# Machine-learning estimates for possibly hypothetical materials

compound	space group	theory	bulk modulus [GPa]
Sc-Cu-Rh-Ga compound ScCuRhGa	Cmmm	ML-r²SCAN	142
NaCaC4N5	P-1	ML-r²SCAN	38.9
Cs4CaMoN2 (cesium calcium molybdenum nitride)	R3m	ML-r²SCAN	11.4
NaTaWO6 (sodium tantalum tungsten oxide)	Pnma	ML-r²SCAN	91
Zr2ZnAuAs2	P-6m2	ML-r2SCAN+rVV10	129
La3Nb5Ga3Ni8Ge	P63/mmc	ML-r²SCAN	135
AgSn3Te4 (silver tin telluride)	Cmmm	ML-r2SCAN+rVV10	51.7
Co4Al6O13 (cobalt aluminum oxide)	I-43m	ML-r2SCAN+U	143
TaNb4As2Pb2Au2	P4/mmm	ML-r²SCAN	82
MnNb2Co5SiNi7	P4/mmm	ML-r²SCAN	210
In3SiTe4Ir2	Cc	ML-r2SCAN+rVV10	78
SbMnPO5	P-1	ML-r2SCAN+U	59